1. NbSiSe [P4/nmm], Se migration by the vacancy mechanism, path: the easiest: ML-r²SCAN on a learned potential's paths migration barrier 1.6 eV
2. O3 Ra2 Y1 [P-3m1]: ML-r²SCAN+rVV10, quasi-harmonic to first order mean linear thermal expansion at 300 K by r2SCAN 13 10⁻⁶/K
3. Ag2 Fe1 Pt1 Ta4 Zn10 [Immm]: ML-r²SCAN shear modulus 67 GPa
4. Ga2 Ge2 O8 Sr1 [P2$_1$/c], Mg-on-Ga substitution ($\mathrm{Mg_{Ga}}$), at the chemical potential limit most favorable to the defect: ML-r²SCAN with HSE06 band edges (remark: further charges may be stable) formation energy with Fermi level in mid gap 1.3 eV
5. Co1 Ge1 (31-1) [C2/m]: ML-r²SCAN adsorption energy of N by r2SCAN 0.1 eV
6. Ge2In2S5 [Pnma]: ML-r²SCAN+rVV10 mean electron effective mass 0.4 electron masses
7. As6 K3 O21 Pd3 Tc1 [P-31m]: ML-r²SCAN estimated band gap 0.8 eV
8. AlSb/AlPSb (Sb content 31.25%) on GaAs(001): ML-HSE06 + SOC (remark: this method failed a lab check) electron barrier from the first layer into the second 0.0 eV
9. ordered Cs$_{0.2}$K$_{0.8}$Br [Immm]: ML-r²SCAN+rVV10 hole mass 2.6 m_e
10. Bi2 F8 Ra1 [C2/m]: ML-r²SCAN mean electron effective mass 1.2 electron masses
11. amorphous Al$_2$O$_3$–crystalline TaNbC$_2$ interface: ML-r²SCAN (remark: a learned potential made the glass; this method failed a lab check) effective work function 3.9 eV
12. Co2 Mn3 O40 Pu3 Ru10 Te2 [P2$_1$]: ML-r²SCAN+U hole mass 7 m_e
13. InSiAsO6 [P312], (0001) surface: ML-r²SCAN+rVV10 ionization potential 6.7 eV
14. Zn4B6O12Te [I-43m]: ML-r²SCAN mean lattice thermal conductivity with one isotope of each element at 300 K by the Boltzmann equation in r2SCAN 17 W/(m K)
15. Ga1 Nb3 S4 Ta1 Te4 [F-43m]: ML-r²SCAN+rVV10 estimated band gap 0.0 eV
16. Tl2AlF5 [Cmcm], (010) surface: ML-r²SCAN surface energy 0.1 J/m²
17. Mn3 Zn22 [C2/m]: ML-r²SCAN plasma frequency 3.7 eV
18. Mg6Se5S [C2/m], (131) surface: ML-r²SCAN ionization potential 5.5 eV
19. Cd2 O4 Si1 [Cc]: ML-r²SCAN electronic permittivity 3.5
20. O3 Pd1 Se1 [C2/m], N-on-O substitution ($\mathrm{N_{O}}$): ML-DD-RSH-CAM (remark: further charges may be stable) transition level above valence band (0/-1) 2.5 eV
21. SrCuScSe2S [Cmcm], Li on Sr's site: ML-HSE (remark: further charges may be stable) transition level above valence band (+1/0) 0.0 eV
22. amorphous B47Mg42Zr11 oxide: ML-r²SCAN+rVV10 (remark: a learned potential made the glass) density 3.0 g/cm³
23. glassy Se$_{58}$Ge$_{33}$Si$_9$: ML-r²SCAN+D3 (remark: a learned potential made the glass) formation energy -0.2 eV/atom
24. interface between TiN(001) and baddeleyite-structured HfO$_2$(111): ML-r²SCAN+rVV10 (remark: this method failed a lab check) work of separation 1.1 J/m²